Values estimated by a neural network for possibly hypothetical materials (not simulated directly)

At the ML-DFT-r2SCAN level, LuInO₃ (C2/m) shows a predicted gap slope with log volume of -4.4 eV.
At the ML-DFT-r2SCAN level, AgGaCr₄Se₈ (F4̄3m) (T = 300 K) shows a frequency below which heat is carried (90%) of 100 cm-1.
At the ML-DFT-HSE06 level, a Se-on-In antisite (Se_In) in RbInTeSe (Fmmm) (remark: further charges may be stable) shows a transition level below conduction band (0/-1) of 1.3 eV.
According to ML-DFT-HSE06, the N self-interstitial (Nᵢ) in YGa₇N₈ (Cm) (remark: further charges may be stable) has a transition level below conduction band (0/-1) of 0.8 eV.
At the ML-DFT-r2SCAN level, Sr2B3AuGa4 (P-4m2) shows a resistivity times mean free path of 17 ×10⁻¹⁶ Ω m².
At the ML-HSE06 with spin–orbit coupling level, the AlGaAs (Al content 75%)/GaAsSb (Sb content 37.5%) heterojunction, strained to In₀.₃₇₅Ga₀.₆₂₅As (001) shows a predicted second layer's gap of 0.8 eV.
At the ML-DFT-r2SCAN level, SrNi3In2 (P6/mmm) shows a wavelength (dip in reflectance) of 468 nm.
According to ML-DFT-r2SCAN, PdPtAu (I4/mmm) has a cohesive energy with spin-orbit coupling of 4.3 eV/atom.
According to ML-r2SCAN+rVV10, the (011) face of HfHNaN₂ (P2₁2₁2₁) (from the bulk band edges) has an electron affinity of 1.0 eV.
According to ML-DFT-r2SCAN, YRuSi2 (P21/m) has a volume of 18 Å³/atom.
According to ML-DFT-r2SCAN, ScZr₂Mn (Immm) has an absorption of a small sphere in water (400 to 700 nm) of 14 μm²/μm³.
At the ML-DFT-r2SCAN level, Ca8Pt2Ag (Immm) shows a daylight through a 10 nm film of 51 %.
According to ML-DFT-r2SCAN, Rb₃Ca₃Ti₃Co₂O₈ (Cm) has a distance to the next conduction band of its spin of 0.2 eV.
According to ML-DFT-r2SCAN, Y₄B₄O₁₁ (Pm) has a largest longitudinal e of 0.5 C/m².
According to ML-DFT-r2SCAN, MgIr₈Al₇ (R3̄m) has a reflectance (650 nm) of 46 %.
According to ML-DFT-r2SCAN, LiLu2HfSi2 (P-3) has a reflectance (650 nm) of 48 %.
At the ML-r2SCAN+rVV10 level, Rb₄ZnSb₂ (R3̄m) shows a vibrational free energy (50 K) of 11 meV/atom.
At the ML-r2SCAN+rVV10 level, Sc4S5O (C2/m) shows an elastic constant (C13) of 40 GPa.
According to ML-r2SCAN+rVV10 shifted to the HSE06 gap, Si₁₀H₁₂O₈ (P1̄) has a birefringence at long wavelengths of 0.09.
According to ML-r2SCAN+rVV10, Pd₅Pt₅S₁₂O₈ (P2/m) has a least unscreened plasma energy over polarisations of 0.5 eV.
At the ML-r2SCAN+rVV10 with HSE06 band edges level, an orthorhombic MoO₃ (100)/orthorhombic YFeO₃ (100) heterostructure shows a conduction offset (film less substrate) of -2.4 eV.
According to ML-DFT-r2SCAN, Ba₈Mg₄CrW₃N₁₆ (P321) has an ionic permittivity of 10.
According to ML-r2SCAN+rVV10, cubic Ti₃AlC (110) grown on hexagonal NbC (101̄0) has a shortest distance across of 2.1 Å.
According to ML-DFT-r2SCAN, Rh₆CuIn₅ (Cmmm) has a reflectance (dip in reflectance) of 47 %.